Machine-learning estimates, not calculations

ZrTe(10-11)/ZnSiO3(100); ML-r²SCAN+rVV10 (remark: this method failed a lab check: work of separation); work of separation per unit area: 1.8 J/m^2
Be(10-11)/LaGa2(0001); ML-r²SCAN+rVV10; work of separation per unit area: 2.4 J/m^2